trigonal InTiTaO₆ (P3̄1c) | ML-r2SCAN | energy distance from the lowest conduction band to the next 0.04 eV